Compound  Space group  Functional  Predicted band gap [eV]
Pd2As2O7  C2/m  ML-DFT-HSE06  2.6